{"compound": "KSbO3/KTaO3 on SrTiO3(001)", "method": "an ML model of a dielectric-dependent hybrid+SOC", "remark": "this method failed a lab check", "ΔE_v (KSbO3 relative to KTaO3) [eV]": -0.14}
{"compound": "CsKSe4O9", "space_group": "P1", "system": "(010)-oriented surface", "method": "an ML model of the study of adsorption in HSE06 (starting from r²SCAN's structures)", "H adsorption energy (HSE06) [eV]": 0.49}
{"compound": "Cr6InMo5Se10", "space_group": "P4mm", "method": "ML-DFT-r2SCAN", "bulk modulus [GPa]": 38.6}
{"compound": "Dy5Al3O12", "space_group": "Ia-3d", "method": "ML-DFT-r2SCAN", "conduction-band effective mass [m_0]": 0.64}
{"compound": "KSiBO4", "space_group": "P31c", "system": "beryllium on the boron site (Be(B))", "method": "ML-DD-RSH-CAM", "remark": "further charges may be stable", "acceptor ionization energy (0/-) [eV]": 3.11}
{"compound": "C6H10NO5As", "space_group": "R-3m", "method": "ML-DFT-HSE06", "predicted electronic band gap [eV]": 5.80}
{"compound": "Zr38Co6Pd3", "space_group": "Pbcm", "method": "ML-DFT-r2SCAN", "predicted electronic band gap [eV]": 0.00}
{"compound": "Ba2HBr2F", "space_group": "P4/nmm", "method": "ML-DFT-r2SCAN", "conduction-band effective mass [m_0]": 0.63}
{"compound": "CdZn4Te5", "space_group": "P3m1", "system": "fluorine on the tellurium site (F(Te))", "method": "an ML model of the study of a defect (r²SCAN+rVV10, against HSE06's band edges)", "remark": "further charges may be stable", "E_form (mid-gap Fermi level, growth conditions favoring the defect) [eV]": 1.53}
{"compound": "single-layer BiOCl supported on 1T-TaS2", "method": "ML-r²SCAN+rVV10", "work per unit area to rigidly separate the interface [J/m²]": 0.23}
{"compound": "CaTi3O7", "space_group": "P21/m", "system": "(101)-oriented surface", "method": "ML-DFT-r2SCAN", "surface energy per unit area [J/m²]": 0.88}
{"compound": "YGe2", "space_group": "I41/amd", "system": "(103) surface", "method": "ML-r²SCAN+rVV10", "workfunction [eV]": 4.17}
{"compound": "Ag2HgGeTe3S", "space_group": "P1", "method": "ML-DFT-HSE06", "high-frequency dielectric constant": 9.7}
{"compound": "Ta2ZnAl", "space_group": "Amm2", "method": "ML-DFT-r2SCAN", "plasma frequency ω_p [eV]": 4.46}
{"compound": "ScCl3(0001) (R-3) on a SnF4(001) (I4/mmm) substrate, fit 2", "method": "ML-r²SCAN+rVV10 with HSE06 band edges", "ΔE_v (ScCl3 relative to SnF4) [eV]": 3.47}
{"compound": "sodium thiocarbonate (Na2CS3)", "space_group": "C2/c", "method": "ML-DFT-r2SCAN", "valence-band hole effective mass [m_0]": 1.60}
{"compound": "KOsZn2", "space_group": "Cmcm", "method": "ML-DFT-r2SCAN", "plasma frequency ω_p [eV]": 3.26}
{"compound": "CdZn7O8", "space_group": "F-43m", "system": "migration of the cadmium interstitial, ion charge: 2, path: the easiest", "method": "ML-HSE06 on a learned potential's paths", "migration energy [eV]": 0.47}
{"compound": "amorphous Ir90Mg10 oxide", "method": "ML-DFT-HSE06", "remark": "a learned potential made the glass", "predicted bandgap with tail states [eV]": 3.41}
{"compound": "InxAl1−xN (x = 0.0625)/AlxGa1−xN (x = 0.5) interface on Al0.1875Ga0.8125N(0001)", "method": "ML-HSE06+SOC", "remark": "this method failed a lab check", "ΔE_c (Al0.5Ga0.5N relative to In0.0625Al0.9375N) [eV]": -0.40}
{"compound": "MoIrZn2", "space_group": "P4mm", "method": "ML-DFT-r2SCAN", "predicted electronic band gap [eV]": 0.00}
{"compound": "SrCaPa2Ag6Se10", "space_group": "P2/c", "method": "ML-DFT-HSE06", "predicted electronic band gap [eV]": 1.64}
{"compound": "Sc4Al2O", "space_group": "I4/mmm", "method": "ML-r²SCAN+rVV10", "predicted electronic band gap [eV]": 0.00}
{"compound": "Hf6FeRu5", "space_group": "Immm", "method": "ML-PBEsol+SOC", "room-temperature resistivity [micro-ohm cm]": 9.3}
{"compound": "Ca3MgZn4", "space_group": "P4/mmm", "method": "ML-DFT-r2SCAN", "plasma frequency ω_p [eV]": 5.64}
{"compound": "Yb3Rh2", "space_group": "P4/mbm", "method": "ML-DFT-r2SCAN", "predicted electronic band gap [eV]": 0.00}
{"compound": "Li3B4O6N", "space_group": "P31m", "method": "ML-DFT-r2SCAN", "r2SCAN-BTE orientationally averaged lattice thermal conductivity at room temperature in the isotopically pure limit [W/(m K)]": 32.0}
{"compound": "Ta2C(0001) (P-3m1)/ScAl3C3(0001) (P63/mmc)", "method": "ML-r²SCAN+rVV10", "remark": "this method failed a lab check", "W_sep [J/m²]": 2.22}
{"compound": "Ni2PTe2 bilayer", "method": "ML-r²SCAN+rVV10", "remark": "this method failed a lab check", "work of separation W_sep [J/m²]": 0.361}
{"compound": "Li2FeP2PdWO10", "space_group": "C2", "method": "ML-r²SCAN+U", "conduction-band effective mass [m_0]": 5.4}
{"compound": "amorphous Nb27Si73 (density 2.488 g/cm³)", "method": "ML-r²SCAN+rVV10", "remark": "a learned potential made the glass", "energy of formation from the elements [eV per atom]": 0.08}
{"compound": "Mg3Zr3N", "space_group": "Fd-3m", "system": "neutral N vacancy, N-rich", "method": "ML-DFT-r2SCAN", "defect formation enthalpy ΔH_f [eV]": 4.16}